Surrogate-model predictions

With surrogate HSE06, we obtain for a Ga atom occupying a Zr site next to an O_i interstitial in HfZrO4 (space group Pc) (an ordered alloy) a reaction energy gain for Ga_Zr(0) + O_i(+2) → Ga_Zr–O_i(+2) of 0.92 eV.
With ML-HSE06, we obtain for B replacing a Ga atom next to a Zr_Ga substitution in β-Ga2O3 (space group C2/m) an association energy for B_Ga(+1) + Zr_Ga(+1) → B_Ga–Zr_Ga(+2) of -0.1 eV.
With ML-HSE06, we obtain for interstitial Cu next to interstitial Mn in hafnon (HfSiO4) a binding energy of the pair in charge state +5 of -1.59 eV.
With ML-predicted HSE06, we obtain for substitutional S on the O site paired with C occupying one Hf site at nearest-neighbour distance in monoclinic HfO2 an energy gain upon C_Hf(-2) + S_O(0) → C_Hf–S_O(-2) of 2.27 eV.
With estimated HSE06, we obtain for substitutional N on the O sublattice paired with Si in place of one La atom in hexagonal La2O3 (remark: shallow levels aren't counted) a (+6/+5) level measured from the valence band maximum of 1.12 eV.
With surrogate HSE06, we obtain for the first-neighbour pair formed by interstitial Mn and one Cl atom in place of a host O atom in α-Al2O3 a fixed-charge binding energy (q = +3) of -0.72 eV.
With ML-estimated HSE06, we obtain for As on the Si sublattice paired with Na substituting for Si at nearest-neighbour distance in diamond cubic Si a binding energy for As_Si(+1) + Na_Si(-1) → As_Si–Na_Si(0) of 1.19 eV.
Calculations on the N_O-Se_O pair in wurtzite ZnO with estimated HSE06 yield a binding energy (positive if they attract) (between neutral defects) of 0.22 eV.